Estimated by a model fitted to DFT

HfO2, Ru on interstitial sites [+1], polar orthorhombic by ML-estimated r2SCAN => migration energy 2.56 eV
Si, pair made of a Bi substitutional and interstitial vanadium by ML-predicted HSE06 => E_b (> 0 is attractive) for Fermi energy at the conduction band edge 0.55 eV
anatase TiO2 (space group I41/amd), complex of barium at a titanium site and magnesium substituting for titanium by ML-HSE06 (remark: shallow levels aren't counted) => thermodynamic charge transition level (-2/-3) from the valence band 1.96 eV
ZnTe (space group F-43m), germanium migration by the interstitial mechanism, zinc-blende, charge +2 by surrogate HSE06 => energy barrier for diffusion (excluding formation) 1.03 eV
β-Ga2O3, Ga on O's site next to Ti on Ga's site by surrogate HSE06 (remark: shallow levels aren't counted) => +2/+1 level, VBM-referenced 2.59 eV
CuAu-I ordered InGaAs2, sodium in place of one indium atom beside lithium at an indium site, an ordered alloy by ML-predicted HSE06 => charge-conserving binding energy for Li_In(-1) + Na_In(-1) → Li_In–Na_In(-2) 0.24 eV
cubic BAs (space group F-43m), single La atom replacing B next to the Ta-on-B substitution by estimated HSE06 => energy gain upon La_B(0) + Ta_B(0) → La_B–Ta_B(0) 0.21 eV
diamond, nearest-neighbour configuration of the C vacancy and B substituting for C by surrogate HSE06 (remark: shallow levels aren't counted) => location of ε(-1/-2) above the valence band edge 3.28 eV
alpha-Al2O3 (space group R-3c), one Al atom in place of a host O atom next to an interstitial F atom by surrogate HSE06 => defect-pair binding energy for Al_O(-1) + F_i(-1) → Al_O–F_i(-2) 0.53 eV
HfSiO4 (space group I41/amd), Al_Si-W_Si complex by estimated HSE06 (remark: shallow levels aren't counted) => transition level above valence band (+2/+1) 0.09 eV
SiGe, ordered as zinc blende (the real alloy is random), N replacing a Si atom paired with a H interstitial by ML-estimated HSE06 => binding energy, neutral complex from neutral partners 2.07 eV
WSe2 (space group P63/mmc), interstitially diffusing Sb carrying total charge +1, bulk 2H by ML-estimated HSE06 => rate-limiting migration barrier 1.03 eV
4H-SiC, one Ga atom in place of a host Si atom next to one Y atom in place of a host Si atom by ML-estimated HSE06 (remark: shallow levels aren't counted) => transition level above valence band (0/-1) 0.56 eV
rutile GeO2, Sn on Ge's site next to Y on Ge's site by ML-HSE06 => binding energy with pair and constituents neutral 0.03 eV
sinoite (Si2N2O), complex of a Ba_Si substitution and a Na interstitial by estimated HSE06 => Fermi-level-dependent binding energy at mid-gap 2.23 eV
wurtzite AlN, rhenium in place of one aluminum atom paired with an aluminum vacancy by ML-predicted HSE06 => binding energy (attraction positive) for Re_Al(+1) + v_Al(-2) → Re_Al–v_Al(-1) 2.81 eV
wurtzite GaN, N interstitial with the Na_i defect as its nearest neighbour by surrogate HSE06 => pair binding energy at total charge +1 0.44 eV
NiSi2, Mg_Si bound to a nearest-neighbour Si vacancy, fluorite-type by surrogate r2SCAN => migration barrier 1.97 eV
HfZrO4 (space group Pc), Si_Zr substitution beside substitutional Ba on the Zr sublattice, an ordered alloy by ML-estimated HSE06 => binding energy (positive if they attract) (Fermi level at mid-gap) 1.03 eV
bixbyite In2O3 (space group Ia-3), Ag on In's site next to Zn on In's site by ML-predicted HSE06 => E_B (neutral) 0.93 eV
rutile SnO2, Ba_Sn–V_Sn complex [-6] by ML-HSE06 => migration energy 2.89 eV
ZB GaAs, Br_As-Si_Ga pair by ML-HSE06 (remark: shallow levels aren't counted) => ε(+3/+1) above the valence band maximum 0.52 eV
α-CaF2, Be atom occupying a Ca site next to interstitial Cu by ML-estimated HSE06 (remark: shallow levels aren't counted) => ε(+2/+1) measured down from the conduction band edge 6.12 eV
zircon, ZrSiO4, La at a Zr site next to Se substituting for O by ML-HSE06 => binding energy (positive if they attract) (La_Zr(0) + Se_O(+3) → La_Zr–Se_O(+3)) 1.37 eV